Properties predicted by machine learning for materials that may not exist (not first-principles results)

We ran ML-DFT-r2SCAN on ZrRu2 [P6_3/mmc, #194] and found that its interband ε2 (2 eV) is 39.1.

When CaY2AgAu2Al3 [Amm2, #38] is calculated with ML-DFT-r2SCAN, the interband ε2 (2 eV) is 18.1.